Ni2CoGaO4 in P-3m1, S on O's site, in the growth that favours it most by ML-r2SCAN with HSE06 band edges (remark: further charges may be stable) => E_form at the VBM (q = +1) 1.84 eV
BaS3 in P-421m, Cl on S's site, in the growth that favours it most by ML-r2SCAN+rVV10 with HSE06 band edges (remark: further charges may be stable) => E_form at the VBM (q = +1) 0.54 eV
CdMnTe2 in I-42d, substitutional lithium impurity at the cadmium site, in the growth that favours it most by ML-r2SCAN+rVV10 with HSE06 band edges (remark: further charges may be stable) => E_form at the VBM (q = +1) 1.14 eV
Ag2NaKSe2 in P-3m1, substitutional fluorine impurity at the selenium site, in the growth that favours it most by ML-r2SCAN+rVV10 with HSE06 band edges (remark: further charges may be stable) => E_form at the VBM (q = +1) 1.13 eV
GaSb in F-43m, substitutional nickel impurity at the gallium site, in the growth that favours it most by ML-r2SCAN+rVV10 with HSE06 band edges (remark: further charges may be stable) => E_form at the VBM (q = +1) 2.09 eV
NbLaCa2O6 in Pc, substitutional tungsten impurity at the niobium site, in the growth that favours it most by ML-r2SCAN with HSE06 band edges (remark: further charges may be stable) => E_form at the VBM (q = +1) -3.57 eV
Ti2MgBa2O7 in P-42_1m, substitutional lithium impurity at the magnesium site, in the growth that favours it most by ML-r2SCAN with HSE06 band edges (remark: further charges may be stable) => E_form at the VBM (q = +1) 1.04 eV
zircon-type ErPO4, substitutional chromium impurity at the erbium site, in the growth that favours it most by ML-r2SCAN with HSE06 band edges (remark: further charges may be stable) => E_form at the VBM (q = +1) 0.43 eV
Al4ZnCdTe2Se6 in P21/m, Al on Zn's site, in the growth that favours it most by ML-r2SCAN+rVV10 with HSE06 band edges (remark: further charges may be stable) => E_form at the VBM (q = +1) -1.14 eV
BeBa2Si2O7 in C2/c, substitutional arsenic impurity at the silicon site, in the growth that favours it most by ML-r2SCAN with HSE06 band edges (remark: further charges may be stable) => E_form at the VBM (q = +1) -2.15 eV
K2Au2SnS4 in P-1, Hf on K's site, in the growth that favours it most by ML-r2SCAN+rVV10 with HSE06 band edges (remark: further charges may be stable) => E_form at the VBM (q = +1) 1.52 eV
KNa2YSi6O15 in Imma, Fe on Si's site, in the growth that favours it most by ML-r2SCAN with HSE06 band edges (remark: further charges may be stable) => E_form at the VBM (q = +1) 0.32 eV
CdZnTe2 in I-42d, Mn on Zn's site, in the growth that favours it most by ML-r2SCAN+rVV10 with HSE06 band edges (remark: further charges may be stable) => E_form at the VBM (q = +1) 0.22 eV
LaMg3Bi3 in R-3, Sn on Bi's site, in the growth that favours it most by ML-r2SCAN+rVV10 with HSE06 band edges (remark: further charges may be stable) => E_form at the VBM (q = +1) 1.24 eV
perovskite InBiO3 in Pna2_1, substitutional nitrogen impurity at the oxygen site, in the growth that favours it most by ML-r2SCAN with HSE06 band edges (remark: further charges may be stable) => E_form at the VBM (q = +1) 2.88 eV
Na2Ge2Se5 in Cmcm, germanium antisite on the sodium site, in the growth that favours it most by ML-r2SCAN+rVV10 with HSE06 band edges (remark: further charges may be stable) => E_form at the VBM (q = +1) -0.23 eV